Estimates, from a fitted model

For each compound: ML-estimated formation enthalpy [eV/atom]; ML-estimated rigidity modulus [GPa]; ML-estimated characteristic Debye temperature [kelvin]
Dy2Ir2Se7 = -1.1 40 229
CsCrHgCl$_{6}$ = -1.4 7.5 140
CsRh$_{3}$F$_{10}$ = -2.0 27 281
YPd$_{2}$ = -0.8 46 268
Ce2MnO3 = -3.2 59 364
Yb$_{3}$SbAs$_{6}$ = -0.8 35 233
Cu$_{2}$NiGeS$_{4}$ = -0.44 31 329
W$_{2}$O = -0.60 120 342